Output of a DFT surrogate for real and hypothetical materials

Compound & Method & Remark & Elastic modulus (E) [GPa] \\
\hline
Co$_{0.81}$Mg$_{0.13}$P$_{0.06}$ glass & ML-r²SCAN & a learned potential made the glass; the modulus is about 15% above a fully relaxed glass's & 130 \\
Si$_{0.79}$Y$_{0.13}$Ba$_{0.08}$O$_{1.86}$ glass & ML-r²SCAN+rVV10 & a learned potential made the glass & 65 \\
Ca$_{0.34}$Lu$_{0.34}$La$_{0.32}$O$_{1.33}$ glass & ML-r²SCAN+rVV10 & a learned potential made the glass & 83 \\
amorphous Ni76Ta24 & ML-r²SCAN & a learned potential made the glass; the modulus is about 15% above a fully relaxed glass's & 144 \\
Co$_{0.85}$Ti$_{0.07}$Zr$_{0.04}$Hf$_{0.04}$ glass & ML-r²SCAN & a learned potential made the glass; the modulus is about 15% above a fully relaxed glass's & 150 \\
amorphous Zn40Si28W18Sn14 oxide & ML-r²SCAN+rVV10 & a learned potential made the glass & 71 \\
amorphous In42Sn37Zn14Hf7 oxide & ML-r²SCAN+rVV10 & a learned potential made the glass & 117 \\
Ge$_{0.06}$Si$_{0.21}$Sb$_{0.23}$Te$_{0.5}$ glass & ML-r²SCAN+rVV10 & a learned potential made the glass & 20.9 \\
silicon aluminum oxynitride glass (Al/(Si+Al) = 0.34, N/(N+O) = 0.28) & ML-r²SCAN+rVV10 & a learned potential made the glass & 135 \\
Hf$_{0.52}$Y$_{0.36}$Sr$_{0.12}$O$_{1.7}$ glass & ML-r²SCAN+rVV10 & a learned potential made the glass & 119 \\
La$_{0.17}$As$_{0.42}$S$_{0.41}$ glass & ML-r²SCAN+rVV10 & a learned potential made the glass & 31.3 \\
Fe$_{0.44}$Ni$_{0.29}$Zr$_{0.16}$Sc$_{0.11}$ glass & ML-r²SCAN & a learned potential made the glass; the modulus is about 15% above a fully relaxed glass's & 105 \\
Te$_{0.87}$Al$_{0.13}$O$_{1.94}$ glass & ML-r²SCAN+rVV10 & a learned potential made the glass & 47.3 \\
amorphous Hf44Si37Al19 oxynitride with 22% N & ML-r²SCAN+rVV10 & a learned potential made the glass & 136 \\
amorphous Si22Ag17Zn7Te54 & ML-r²SCAN+rVV10 & a learned potential made the glass & 32.5 \\
Hf$_{0.76}$Ta$_{0.21}$Si$_{0.03}$O$_{2.1}$ glass & ML-r²SCAN+rVV10 & a learned potential made the glass & 137 \\
amorphous W38B55Ta7 & ML-r²SCAN & a learned potential made the glass; the modulus is about 15% above a fully relaxed glass's & 299 \\
glassy In86N14 (ρ = 2.897 g/cm³) & ML-r²SCAN+rVV10 & a learned potential made the glass & 91 \\
P$_{0.45}$Zn$_{0.32}$In$_{0.23}$O$_{1.79}$ glass & ML-r²SCAN+rVV10 & a learned potential made the glass & 70 \\
amorphous Si60Co29Ca11 oxynitride with 17% N & ML-r²SCAN+rVV10 & a learned potential made the glass & 88 \\
As$_{0.1}$Sb$_{0.21}$Te$_{0.4}$Se$_{0.29}$ glass & ML-r²SCAN+rVV10 & a learned potential made the glass & 19.3 \\
germanium calcium oxynitride glass (Ca/(Ge+Ca) = 0.3, N/(N+O) = 0.37) & ML-r²SCAN+rVV10 & a learned potential made the glass & 88 \\
silicon boron oxynitride glass (B/(Si+B) = 0.24, N/(N+O) = 0.3) & ML-r²SCAN+rVV10 & a learned potential made the glass & 95 \\
Zr$_{0.65}$Si$_{0.35}$ glass & ML-r²SCAN & a learned potential made the glass; the modulus is about 15% above a fully relaxed glass's & 129 \\